{"compound": "MgZnTe2 (magnesium zinc telluride)", "space_group": "Pmc2_1, no. 26", "method": "ML-r2SCAN meta-GGA", "magnitude of the hydrostatic piezoelectric coefficient dh [pC/N]": 0.5}
{"compound": "Ag2SnSe2O", "space_group": "Cmc2_1, no. 36", "method": "ML-r²SCAN+rVV10 and r²SCAN", "magnitude of the hydrostatic piezoelectric coefficient dh [pC/N]": 5.5}